crystal & space group & theory & valence-band hole effective mass [m0] \\
\hline
Rb2MnTiS4 & Fddd & ML-r2SCAN+rVV10 & 4.9 \\
LiBCr2O8 & C2/m & ML-DFT (r2SCAN) & 2.94 \\